Estimates, from a fitted model

Columns: ML-estimated energy gap [eV]; ML-estimated low-frequency dielectric constant; ML-estimated enthalpy of formation [eV/atom]; ML-estimated optical dielectric constant
Cs₂LiSc₀.₀₃Y₀.₉₇Cl₆, 7.25, 8.2, -2.5, 2.8
CaNiO₃, 1.14, 17.2, -1.9, 6.9
Ga₀.₁₃Al₀.₈₇N, 5.54, 9.3, -1.5, 4.3
KSe, 1.70, 6.5, -1.1, 3.4
Lu0.92Eu0.08In2IO4, 2.67, 14.0, -2.3, 4.6
Tl0.2Na0.8LuTe2S6, 1.76, 15.9, -0.73, 6.7
Be₀.₀₈Ba₀.₉₂O, 4.13, 39.9, -2.9, 3.8
Ta2Ti3O11, 3.29, 60, -3.2, 5.6
KBiSO, 1.70, 32.1, -1.2, 5.7
Fe0.9Cu0.1O, 1.24, 20.6, -1.4, 6.9
Sr0.05Ni0.95I2, 2.11, 6.7, -0.39, 5.6
BSb₀.₈₈O₀.₁₂, 1.07, 12.6, 0.03, 11
KAg₃S₂, 1.29, 12.7, -0.50, 6.2
DyCu₉Se₆I₆Cl₃, 1.67, 8.1, -0.53, 5.9
Ga₀.₉₉In₀.₀₁Te, 1.62, 10.9, -0.53, 9
Ga₀.₉₅B₀.₀₅N, 3.40, 10.2, -0.73, 5.1
O5Cl4, 3.82, 4.12, -0.07, 3.0
KCd₄Al₅S₁₂, 3.26, 9.0, -1.2, 4.6
Bi13S17Ca3, 0.65, 58, -0.66, 14
La₄GdFe₃O₁₂, 2.28, 31.6, -3.1, 5.3
Sb₀.₉P₀.₁N, 1.77, 27.8, 0.14, 9
K₂Ag₄HgTe₂S₂, 1.20, 15.0, -0.50, 7.3
In0.05Ga0.95N, 3.06, 10.0, -0.68, 5.1
Dy3Al0.5SiSe6.97S0.03, 1.91, 15.9, -1.6, 7.2